Estimated by a model fitted to DFT

Formula; Space group; Case; Theory; Remark; Result
baddeleyite-type hafnium dioxide; -; Cu_i-K_i complex; estimated HSE06; -; binding energy for n-type limit, E_F = E_c (isolated defects minus complex) 0.31 eV
w-aluminium nitride; -; In_Al-W_Al complex; ML-estimated HSE06; shallow levels aren't counted; double acceptor level (1-/2-) above E_v 5.38 eV
zincblende cadmium(II) telluride; F-43m, no. 216; migration of the Sc_Cd–V_Cd pair, singly negative; estimated r2SCAN; -; migration barrier 1.17 eV
zincblende SiGe; -; B_Ge-Co_Ge complex, long-range-ordered alloy; estimated HSE06; -; binding energy for n-type limit, E_F = E_c (isolated defects minus complex) -0.24 eV
zincblende indium monophosphide; -; Ga_P-H_i complex; estimated HSE06; -; binding energy for neutral defects (isolated defects minus complex) 1.63 eV
h-boron nitride; P6_3/mmc, no. 194; Ge_B-F_i complex; ML-predicted HSE06; -; binding energy for p-type limit, E_F = E_v (isolated defects minus complex) -0.51 eV
rutile GeO2; P42/mnm; vacancy of Ge next to interstitial Cl; surrogate HSE06; shallow levels aren't counted; double acceptor level (1-/2-) below E_c 1.89 eV
α-quartz SiO2; P3221; B on Si's site next to a vacancy of Si; ML-predicted HSE06; shallow levels aren't counted; donor level (1+/0) above E_v 0.7 eV
4H-SiC; P63mc; Au on C's site next to Sc on Si's site; ML-estimated HSE06; -; binding energy for (Au_C-Sc_Si)^1+ formed from Au_C^1+ + Sc_Si^0 (isolated defects minus complex) 1.61 eV
β-Si3N4; P63/m; In on Si's site next to interstitial Na; ML-estimated HSE06; -; binding energy for (In_Si-Na_i)^2- formed from In_Si^1- + Na_i^1- (isolated defects minus complex) 0.26 eV
zinc-blende GaAs; F-43m; Te on As's site next to interstitial Co; ML-estimated HSE06; -; binding energy for (Te_As-Co_i)^0 formed from Te_As^1+ + Co_i^1+ + 2 e⁻ (isolated defects minus complex) -0.22 eV
anatase TiO2; I41/amd; Cl on O's site next to Fe on Ti's site; ML-predicted HSE06; -; binding energy for (Cl_O-Fe_Ti)^8+ formed from Cl_O^7+ + Fe_Ti^1+ (isolated defects minus complex) -0.23 eV